All results below come from a machine-learned surrogate that estimates what the named method would give; none is a calculation or measurement. Some random noise has been added.

With exchange and correlation described by surrogate HSE06, the binding energy for substitutional Ga on the Zr site in the first coordination shell of a vacancy on the O sublattice in ZrSiO4 (I41/amd) (remark: all defects neutral) is about 4.22 eV.
Evaluating the defect-pair binding energy (all species neutral, positive for attraction) for a complex of Sb on the Si sublattice and a single Te atom replacing Si at nearest-neighbour separation in Si with surrogate HSE06 gives 0.2 eV.
In this work, the work of separation (relaxed, with the impurity staying on whichever surface gives the lower energy) for YF3(111) (β-YF3 structure) covered first with 1.3e15 Mg atoms per square centimetre and then with In(101) (remark: not checked against measurements) at the surrogate r2SCAN level is 0.6 J/m².
Based on surrogate r2SCAN, the segregation energy (final minus initial energy as the dopant leaves the semiconductor interior for the best interface site) for the P_Si substitutional defect sitting between the V3Sn film and the Si(111) surface (remark: an idealized interface) is estimated at -0.89 eV.
Surrogate r2SCAN interfacial dopant segregation energy for an interstitial Au atom at the buried interface of Ca5Ge3-covered SiGe(110) (remark: an idealized interface): about -2.63 eV.
The surrogate r2SCAN value of the solute segregation energy (energy with the dopant at its preferred interface site less that with it in the semiconductor) for a single S interstitial at the interface of SiGe(110) with an overlayer of Mo (remark: an idealized interface) is -3.5 eV.
Next is TiN(001) deposited over an amount of C equivalent to 0.53 ML on fluorite-type ThO2(110) (remark: not checked against measurements), where surrogate r2SCAN puts the work of separation (relaxed, with the impurity staying on whichever surface gives the lower energy) at about 0.3 J/m².
As for the Zn_Ge substitutional defect at the buried interface of Ca5Si3-covered Ge(111) (remark: an idealized interface), the best-site segregation energy with surrogate r2SCAN comes out at -0.2 eV.
The entry for the Al interstitial at the interface of Si(111) with an overlayer of Zn (remark: an idealized interface) records the surrogate r2SCAN segregation energy (negative when the best interface site is more stable than a site inside the semiconductor) as about -2.2 eV.
